{"compound": "Ba₂In(OH)₇", "space_group": "C2/c", "method": "ML-PBE0", "heat of formation [eV per atom]": -1.63}
{"compound": "IrSF", "space_group": "C2/m", "method": "ML-r2SCAN+U+rVV10", "heat of formation [eV per atom]": -0.96}
{"compound": "erbium molybdenum oxide (Er₂MoO₆)", "space_group": "C2/c", "method": "ML-HSE06", "optical dielectric constant": 4.22}
{"compound": "amorphous Ru66Al27Ni7", "method": "ML-r²SCAN", "remark": "a learned potential made the glass", "energy of formation from the elements [eV per atom]": -0.04}